Surrogate-model predictions

| Crystal | Theory | Remark | Work of separation [J/m²] |
|---|---|---|---|
| Im-3m Ra(110) on Cmcm BaPd(010) | ML-r2SCAN+rVV10 | - | 0.65 |
| Pmc21 ScAlN2(010) [wurtzite (10-10)] on Pn-3m SiC2N4(110) | ML-r2SCAN+rVV10 | - | 0.83 |
| I4/mcm Mo5Si3(110) on I4/m Nb5Se4(100) | ML-r2SCAN+rVV10 | - | 1.47 |
| Pmmn RuB2(110) on P21212 Pd7Se4(110) | ML-r2SCAN+rVV10 | - | 2.74 |
| C2/m Pt3Si(11-1) on P63/mmc Mg(10-10) | ML-r2SCAN+rVV10 | - | 3.06 |
| Pnma CaSnO3(001) on P63mc GaN(11-20) | ML-r2SCAN+rVV10 | - | 1.64 |
| I-42d AgInS2(101) on P42/mnm TiO2(110) | ML-r2SCAN+rVV10 | - | 0.72 |
| P6/mmm SrAg5(0001) on C2/m Pt3Si(11-1) | ML-r2SCAN+rVV10 | - | 2.87 |
| Pm-3n Mo3Ge(110) on P4/mmm NbIr(101) | ML-r2SCAN+rVV10 | - | 4.54 |
| Fm-3m LiI(100) on Pbca PdSe2(001) | ML-r2SCAN+rVV10 | - | 0.36 |
| P63/mmc MgMoN2(10-10) on Pnma BaI2(001) | ML-r2SCAN+rVV10 | - | 0.6 |
| Ru(0001)/N-terminated Ta2N(−12−11) stack | ML-r2SCAN+rVV10 | this method has passed no lab check, and failed one on pairs that react | 4.46 |
| Im-3m Ta(100) on P212121 BaGeO3(001) | ML-r2SCAN+rVV10 | this method failed a lab check: work of separation | 1.37 |
| P4/nmm LaCuOSe(101) on Fm-3m Li3Sb(111) | ML-r2SCAN+rVV10 | - | 1.13 |
| P6/mmm ScB2(10-11) on Pa-3 MgSe2(110) | ML-r2SCAN+rVV10 | this method failed a lab check: work of separation | 1.99 |
| Pm-3m HoRh(111) on P4/mbm Mo3B2(110) | ML-r2SCAN+rVV10 | - | 4.32 |
| P6/mmm NbB2(11-20) on Im-3m Fe(110) | ML-r2SCAN+rVV10 | - | 4.39 |
| P63/mmc V2AlC(0001) on P63/mcm Sc5Si3(0001) | ML-r2SCAN+rVV10 | - | 3.9 |
| Na(110)/MoB2(10−14) stack | ML-r2SCAN+rVV10 | this method has passed no lab check, and failed one on pairs that react | 1.59 |
| I-4 ZnGa2S4(100) on Pbcm TlF(100) | ML-r2SCAN+rVV10 | - | 0.22 |
| I4/mcm Mo5Si3(101) on P-3m1 SrMg2Sb2(0001) | ML-r2SCAN+rVV10 | this method failed a lab check: work of separation | 1.71 |
| Fm-3m Ni(111) on P312 SrGeTeO6(11-22) | ML-r2SCAN+rVV10 | this method failed a lab check: work of separation | 1.8 |
| Cmcm ZrSi(010) on Pnma Ni2Si(001) | ML-r2SCAN+rVV10 | - | 3.24 |